Machine-learning estimates, not calculations

At the estimated r²SCAN+rVV10 level, I4/mmm In(110) on C2/m Nb2Se(001) shows a work of separation of 0.88 J/m².

According to estimated r²SCAN+rVV10, an I4/mmm Ca<sub>2</sub>ZnN<sub>2</sub>(001)/P2<sub>1</sub> HZO(001) [ferroelectric hafnia (100)] stack has a work of separation of 1.51 J/m².

According to estimated r²SCAN+rVV10, an Im-3m chromium(111)/Pnma SrCaGe(001) stack (remark: this method failed a lab check: work of separation) has a work of separation of 1.61 J/m².

According to estimated r²SCAN+rVV10, Pm-3m TbMg(100) on P63/mmc Ti(10-10) has a work of separation of 2.81 J/m².

According to estimated r²SCAN+rVV10, Ce(111) on MoN-ended MoN(11−20) (δ-MoN structure) (remark: this method has passed no lab check, and failed one on pairs that react) has a work of separation of 3.52 J/m².

At the estimated r²SCAN+rVV10 level, a Pnma Sr<sub>3</sub>SiO(001)/Ama2 Sr<sub>2</sub>SnS<sub>4</sub>(100) stack shows a work of separation of 1.44 J/m².

At the estimated r²SCAN+rVV10 level, the cadmium(0001)–YB-ended yttrium diboride (11−21) interface (remark: this method has passed no lab check, and failed one on pairs that react) shows a work of separation of 1.48 J/m².

At the estimated r²SCAN+rVV10 level, Pm-3m NbRh3(100) on P63/mmc Ti2AlC(0001) shows a work of separation of 5.73 J/m².

At the estimated r²SCAN+rVV10 level, Pnma TcP3(100) on P2/c InNbO4(010) shows a work of separation of 1.23 J/m².

At the estimated r²SCAN+rVV10 level, a Pnnm iron diarsenide (010)/Cmce Ba<sub>2</sub>PdF<sub>6</sub>(100) stack shows a work of separation of 0.65 J/m².

At the estimated r²SCAN+rVV10 level, Pm-3m ZrRu(111) on P63/mmc PdTe(10-10) shows a work of separation of 2.98 J/m².

At the estimated r²SCAN+rVV10 level, P4/mmm FePt(001) on Pnma Ni2Si(101) shows a work of separation of 4.4 J/m².

According to estimated r²SCAN+rVV10, an I4/m Ti<sub>5</sub>Se<sub>4</sub>(100)/R-3m barium hexafluorogermanate (01-12) stack (remark: this method failed a lab check: work of separation) has a work of separation of 0.58 J/m².

According to estimated r²SCAN+rVV10, a Fm-3m silver(110)/I-42m Cu<sub>2</sub>CdSiTe<sub>4</sub>(110) stack (remark: this method failed a lab check: work of separation) has a work of separation of 1.17 J/m².

At the estimated r²SCAN+rVV10 level, a P-3m1 tantalum hemicarbide (0001)/P6<sub>3</sub>mc lead iodide (0001) stack (remark: this method failed a lab check: work of separation) shows a work of separation of 0.74 J/m².

At the estimated r²SCAN+rVV10 level, a P4/nmm zirconium silicon sulfide (001)/Im-3m iron(100) stack shows a work of separation of 1.8 J/m².

At the estimated r²SCAN+rVV10 level, Sr(111) on GeO2(101) (rutile structure) (remark: this method failed a lab check: a work of adhesion's change between two substrates) shows a work of separation of 3.56 J/m².

According to estimated r²SCAN+rVV10, a R-3c nickel carbide (01-12)/Fd-3m carbon(111) stack (remark: this method failed a lab check: work of separation) has a work of separation of 4.98 J/m².

According to estimated r²SCAN+rVV10, a P2<sub>1</sub>3 RuGe(100)/P4<sub>2</sub>/mnm tin dioxide (100) stack has a work of separation of 1.47 J/m².

According to estimated r²SCAN+rVV10, a P-4m2 CdZnTe<sub>2</sub>(100) [zincblende (110)]/P2/c indium niobate (110) stack has a work of separation of 0.63 J/m².

According to estimated r²SCAN+rVV10, a P2<sub>1</sub>/c lanthanum vanadate (001)/C2/c lutetium niobate (22-1) stack has a work of separation of 1.28 J/m².

According to estimated r²SCAN+rVV10, a P-6m2 tantalum nitride (10-10)/P6<sub>3</sub>/mmc Ru<sub>2</sub>B<sub>3</sub>(10-12) stack has a work of separation of 2.35 J/m².

According to estimated r²SCAN+rVV10, a P6<sub>4</sub>22 tantalum disilicide (0001)/Fm-3m Co<sub>2</sub>MnAl(111) stack has a work of separation of 4.71 J/m².

At the estimated r²SCAN+rVV10 level, a P4/nmm CuMnAs(001)/Im-3m molybdenum(111) stack shows a work of separation of 3.88 J/m².

According to estimated r²SCAN+rVV10, a Cmmm Ta<sub>5</sub>B<sub>6</sub>(111)/Fm-3m strontium selenide (100) stack (remark: this method failed a lab check: work of separation) has a work of separation of 1.28 J/m².

According to estimated r²SCAN+rVV10, Fm-3m TiC(100) on P-3m1 CaMg2As2(0001) (remark: this method failed a lab check: work of separation) has a work of separation of 1.12 J/m².

According to estimated r²SCAN+rVV10, Zr(0001) on NiSi2(111) (fluorite structure) (remark: this method has passed no lab check, and failed one on pairs that react) has a work of separation of 3.66 J/m².

According to estimated r²SCAN+rVV10, an I4/mcm dicobalt boride (110)/Fm-3m thorium mononitride (100) stack has a work of separation of 3.53 J/m².

At the estimated r²SCAN+rVV10 level, I41/amd Mo2N(100) on Im-3m Nb(110) shows a work of separation of 4.37 J/m².

According to estimated r²SCAN+rVV10, a Pnma distrontium silicide (001)/P2<sub>1</sub>/c neodymium phosphate (010) stack has a work of separation of 0.91 J/m².

According to estimated r²SCAN+rVV10, a Pm-3m TmIn<sub>3</sub>(100)/C2/m scandium disilicate (110) stack (remark: this method failed a lab check: work of separation) has a work of separation of 1.06 J/m².

According to estimated r²SCAN+rVV10, a Pm-3m HfRu(110)/P-4m2 Ga<sub>2</sub>AsP(112) [zincblende (110)] stack (remark: this method failed a lab check: work of separation) has a work of separation of 2.72 J/m².